# Values estimated by a neural network for materials that may not exist (not first-principles results)

According to ML-DFT (r2SCAN), ErGa2 on ZnO(0001) has a specific interface energy γi of -3.08 J/m2.

At the ML-r2SCAN with HSE06 band edges level, antisite La on the Te sublattice (LaTe) in NaLa5Te8 (sodium lanthanum telluride) in I-4 (remark: further charges may be stable) shows a (0/−) charge transition level above the VBM of 1.50 eV.

According to ML-r2SCAN+rVV10, ordered Sr0.4Ca0.6Y2S4 in P63mc has a ΔHf of -2.43 eV per atom.

At the ML-DFT (r2SCAN) level, Au4SiBi in Cmcm shows a ΔHf of 0.05 eV per atom.

According to an ML model of a dielectric-dependent hybrid+SOC, the junction between Ca0.5Pb0.5Zr0.75Ti0.25O3 and KTaO3, pseudomorphic on PbHf0.5Ti0.5O3(001) (remark: this method failed a lab check) has a VBO (first layer − the second layer) of 1.11 eV.

At the ML-r2SCAN with hybrid band edges level, the 4H-SiC/amorphous Ca0.7Ho0.3O1.59N0.18 interface (remark: a learned potential made the glass; this method failed a lab check; 4f levels left out) shows an electron tunneling barrier of -0.34 eV.

According to ML-hybrid DFT (HSE06), K3Y(PO4)2 in P21/m has a high-frequency dielectric constant of 2.57.

According to ML-DFT (r2SCAN), intermetallic La4Au3ZnPb4 in P-43m has a bulk modulus K of 64 GPa.

At the ML-DFT (r2SCAN) level, Tm4Cd3Bi2Te12 (thulium cadmium bismuth telluride) in Imma shows an effective mass of holes of 0.55 m_0.

According to ML-HSE06 on a learned potential's paths, vacancy-mediated Mg self-diffusion in MgZrO3 (magnesium zirconate) in Pnma (ion charge: 2, path: the easiest) has an activation barrier for hopping of 2.31 eV.

According to ML-r2SCAN, over all directions, Pb2In2S5 (lead indium sulfide) in C2/m has an average electron effective mass of 0.40 m_0.

At the ML-r2SCAN+rVV10 level, cubic TiRe(110)/orthorhombic SiS2(010) (remark: this method failed a lab check) shows a W_sep of 2.15 J/m2.